Estimates for ideal, clean interfaces

At the ML-predicted r2SCAN+rVV10 level, a film of trigonal CaZn<sub>2</sub>As<sub>2</sub>(10-11) on hexagonal PbI<sub>2</sub>(0001) shows a work of separation of 0.25 J/m2.